Values estimated by a neural network for materials that may not exist.

## (100) SrAl3Ge2 surface (space group C2/m, No. 12)
an ML model of the study of adsorption in HSE06 (starting from r2SCAN's structures) results
adsorption energy of H by HSE06: -0.42 eV

## (001) LiZr3Ru2O9 surface (space group Cmcm, No. 63)
ML-r2SCAN results
adsorption energy of F by r2SCAN: -1.08 eV

## (310) TmNi4Au surface (space group F-43m, No. 216)
an ML model of the study of adsorption in HSE06+D4 (starting from r2SCAN's structures) results
adsorption energy of H by HSE06+D4: -1.03 eV

## Zr2TcAg (space group P4/mmm), (001) surface
an ML model of the study of adsorption in HSE06 (starting from r2SCAN+rVV10's structures) results
adsorption energy of S by HSE06: -3.57 eV

## Pt3Ga2Sn (space group Pmm2), (121) surface
an ML model of the study of adsorption in HSE06 (starting from r2SCAN's structures) results
adsorption energy of H by HSE06: -0.40 eV

## (110) YMgAu4 surface (space group F-43m, No. 216)
ML-RPBE results
adsorption energy of N by RPBE: 0.51 eV

## K2MgGeTe4 (space group I-4), (110) surface
ML-RPBE results
adsorption energy of N by RPBE: 1.64 eV

## (001) zinc germanium diarsenide surface (space group I-42d, No. 122)
an ML model of the study of adsorption in HSE06 (starting from r2SCAN+rVV10's structures) results
adsorption energy of O by HSE06: 0.73 eV

## (111) HoThNi4 surface (space group Pmmm, No. 47)
ML-r2SCAN results
adsorption energy of H by r2SCAN: -0.80 eV

## (001) strontium zirconium oxide surface (space group Pnma, No. 62)
ML-RPBE results
adsorption energy of NH by RPBE: 1.41 eV

## (01-18) ReF3 surface (space group R-3m, No. 166)
ML-RPBE results
adsorption energy of CO by RPBE: -1.08 eV

## (10-12) CaNiAs surface (space group P6_3/mmc, No. 194)
an ML model of the study of adsorption in HSE06 (starting from r2SCAN's structures) results
adsorption energy of CO by HSE06: -1.82 eV

## (100) PaPuS3 surface (space group Pnma, No. 62)
ML-r2SCAN results
adsorption energy of H by r2SCAN: -0.44 eV

## (111) PdTi2Se6 surface (space group C2/m, No. 12)
ML-RPBE results
adsorption energy of N by RPBE: 1.35 eV

## (001) CoZn2 surface (space group Cmcm, No. 63)
ML-r2SCAN results
adsorption energy of CH3 by r2SCAN: 0.80 eV

## Sc9Pa2Ta18Ge2N24 (space group P1), (101) surface
an ML model of the study of adsorption in HSE06+D4 (starting from r2SCAN's structures) results
adsorption energy of S by HSE06+D4: -3.26 eV

## (011) Ta4N surface (space group P2_1/c, No. 14)
an ML model of the study of adsorption in HSE06 (starting from r2SCAN's structures) results
adsorption energy of O by HSE06: -2.90 eV

## Ti6GaAl5 (space group P2/m), (20-1) surface
an ML model of the study of adsorption in HSE06+D4 (starting from r2SCAN's structures) results
adsorption energy of S by HSE06+D4: -3.11 eV

## (01-11) BaSc(PO4)2 surface (space group P-3m1, No. 164)
ML-r2SCAN results
adsorption energy of O by r2SCAN: 2.82 eV

## (11-1) SbAsSe3 surface (space group P2_1/m, No. 11)
an ML model of the study of adsorption in HSE06+D4 (starting from r2SCAN's structures) results
adsorption energy of H by HSE06+D4: 0.78 eV

## DyNiMg (space group Pnma), (101) surface
ML-r2SCAN results
adsorption energy of O by r2SCAN: -2.83 eV

## (112) SrSiNiIrRh3 surface (space group Imm2, No. 44)
an ML model of the study of adsorption in HSE06 (starting from r2SCAN's structures) results
adsorption energy of O by HSE06: -0.44 eV

## Y7Co2Se2 (space group Imm2), (011) surface
ML-RPBE results
adsorption energy of C by RPBE: 1.39 eV

## (310) Co17Ni12 surface (space group I-43m, No. 217)
ML-RPBE results
adsorption energy of CH3 by RPBE: 0.58 eV